Estimated by a model fitted to DFT

## monoclinic HfO2, nearest-neighbor pair of interstitial N and a F_i interstitial
ML-predicted HSE06 results
remark: shallow levels aren't counted
+2/+1 level, VBM-referenced: 1.44 eV

## Si2N2O [Cmc21], first-neighbour pair formed by substitutional Ga on the O site and the Mo_Si substitutional defect
ML-predicted HSE06 results
binding energy associated with Ga_O(+1) + Mo_Si(+2) → Ga_O–Mo_Si(+3): 0.46 eV

## wurtzite AlN [P63mc], complex of Fe at an Al site and substitutional W on the Al sublattice
ML-estimated HSE06 results
binding energy (positive if they attract) (Fe_Al(-1) + W_Al(-1) → Fe_Al–W_Al(-2)): 0.11 eV

## BAs, Zr_B with a neighbouring V_B carrying total charge -1, zinc-blende
ML-HSE06 results
migration barrier: 3.93 eV

## α-quartz SiO2, Ba_Si-Ga_Si complex
estimated HSE06 results
remark: shallow levels aren't counted
position of the +2/+1 level above the VBM: 0.16 eV

## diamond, single Sn atom replacing C and the Cl interstitial side by side
ML-predicted HSE06 results
binding energy (positive if they attract) (Sn_C(0) + Cl_i(0) → Sn_C–Cl_i(0)): 0.48 eV

## Ge, 0 state of Nb in interstitial configuration, diamond-cubic
ML-r2SCAN results
migration enthalpy: 1.59 eV

## wurtzite GaN, single Sr atom replacing Ga and the P_N substitutional defect side by side
ML-predicted HSE06 results
energy released by the reaction P_N(0) + Sr_Ga(+1) → P_N–Sr_Ga(+1): 0.63 eV

## MoS2 [P63/mmc], Si migration by the interstitial mechanism, bulk 2H, charge -2
ML-predicted r2SCAN results
hopping barrier for long-range diffusion: 1.14 eV

## SiC [P63mc], I on Si moving with a neighbouring V_Si carrying total charge -2, 4H
ML-r2SCAN results
migration barrier: 4.01 eV

## zinc-blende CdTe, O interstitial beside a Mg atom occupying a Cd site
ML-HSE06 results
reaction energy gain for Mg_Cd(0) + O_i(0) → Mg_Cd–O_i(0): 0.3 eV

## monoclinic ZrO2, Nb_Zr-Ti_Zr complex
ML-HSE06 results
remark: shallow levels aren't counted
thermodynamic 0/-1 level above the valence band: 4 eV

## zinc-blende GaAs, nearest-neighbour pair of one Cr atom in an interstitial position and an empty Ga lattice site
ML-predicted HSE06 results
remark: shallow levels aren't counted
0/-1 ionization level above the VBM: 0.19 eV

## α-Al2O3, interstitial Cl in the first coordination shell of Ge at a site normally held by Al
surrogate HSE06 results
energy released by the reaction Ge_Al(+1) + Cl_i(0) → Ge_Al–Cl_i(+1): 0.21 eV

## Ir [Fm-3m], W migration by the vacancy mechanism, fcc, on Ir's site, paired with a vacancy of Ir
ML-r2SCAN results
migration barrier: 2.62 eV

## tetragonal SrTiO3 [I4/mcm], Ti_i interstitial beside P replacing a Sr atom
ML-HSE06 results
binding energy evaluated at the conduction band's bottom: 2.4 eV

## SnO, As in interstitial configuration carrying total charge -1, tetragonal
estimated HSE06 results
migration barrier: 0.97 eV

## zinc-blende GaP [F-43m], Zr substituting for Ga directly beside the Zr-on-Ga substitution
ML-HSE06 results
defect-pair binding energy for Zr_Ga(+1) + Zr_Ga(+1) → Zr_Ga–Zr_Ga(+2): -0.21 eV

## 2H-WS2, potassium substituting for tungsten beside substitutional arsenic on the tungsten sublattice
surrogate HSE06 results
binding energy (positive if they attract) (Fermi level at the valence band's top): 1.07 eV

## wurtzite ZnO [P63mc], Te on O's site next to a vacancy of Zn
ML-predicted HSE06 results
binding energy when E_F lies at the valence band's top: 4.85 eV

## β-Si3N4, Ga substituting for Si in the first coordination shell of a single S atom replacing N
estimated HSE06 results
remark: shallow levels aren't counted
(0/-2) level measured from the valence band maximum: 5.09 eV

## rutile SnO2 [P42/mnm], Y-on-Sn substitution immediately neighbouring an interstitial Be atom
ML-predicted HSE06 results
association energy for Y_Sn(0) + Be_i(+2) → Y_Sn–Be_i(+2): 0.65 eV

## Cu2O [Pn-3m], interstitial Co diffusion, cuprite, charge +3
ML-estimated r2SCAN results
long-range migration barrier: 0.91 eV

## bixbyite In2O3 [Ia-3], nearest-neighbor pair of a V_In vacancy and S on the O site
ML-predicted HSE06 results
remark: shallow levels aren't counted
distance of the +5/+3 level below the conduction band: 1.2 eV

## C-type Sc2O3, Ca atom occupying a Sc site paired with a H atom at an interstitial site
surrogate HSE06 results
remark: shallow levels aren't counted
ε(0/-2) − E_V: 4.1 eV

## wurtzite BeO, substitutional zirconium on the beryllium sublattice beside substitutional scandium on the beryllium sublattice
surrogate HSE06 results
remark: shallow levels aren't counted
-2/-3 charge-state transition energy above the VBM: 9.17 eV

## Hf0.5Zr0.5O2 in hafnia's polar orthorhombic form, with Hf and Zr in alternate (001) planes, complex of substitutional La on the Hf sublattice and Zr replacing a Hf atom
ML-predicted HSE06 results
binding energy (Fermi level at mid-gap): 0.03 eV

## cubic BN, O on N's site next to Y on B's site
ML-estimated HSE06 results
binding energy when E_F lies at the valence band's top: 0.98 eV

## Nb, F interstitial, bcc
ML-predicted r2SCAN results
long-range migration barrier: 0.57 eV

## InGaZnO4 [P2/m], Y_Ga-N_i pair, an ordered alloy
surrogate HSE06 results
binding energy with pair and constituents neutral: 0.22 eV

## bixbyite Y2O3, Ni interstitial beside an Y vacancy
surrogate HSE06 results
binding energy for v_Y(0) + Ni_i(+2) → v_Y–Ni_i(+2): 2.03 eV

## rhombohedral perovskite LaAlO3, nearest-neighbour pair of Nb at a site normally held by La and the Si_O substitutional defect
ML-HSE06 results
remark: shallow levels aren't counted
position of the +2/+1 level above the VBM: 2.99 eV